Estimates, from a fitted model

ML-estimated band gap [electronvolts]:
BaAl2BRhO7 is 2.95
Ag0.25Cu0.75PrSiS4 (P2_1/c, no. 14) is 2.70
TlP2NaO7 is 3.60
FeC4NO5 is 4.07
CsNdCdS3 is 3.12
RbYCdSe3 is 2.53
TbSbO4 is 4.09
Zn4Sn4TeO13 is 3.35
AgB3P2S10 is 2.77
P0.3Ga0.7 is 1.02
La20P4W12O63 is 1.76
SrYHf4N7 is 2.17
K2Zn2PbCl10 is 3.90
TlCuB3S6 is 2.26
NaZnSb0.4As0.6 is 0.77
Li2K2TiS4 is 2.92
HgCl1.97Br0.03 is 4.31
Rb3Sb0.21La1.79Cl9 is 5.09
BaCaGa2C2O9 is 5.49
Cd2NSe is 0.95
Rb0.96Ni0.04H is 3.73
Rb0.92Na0.08Sb3Se5 is 1.26
Na8GeSe6 is 2.39
Cs3Ge2Br7 is 2.61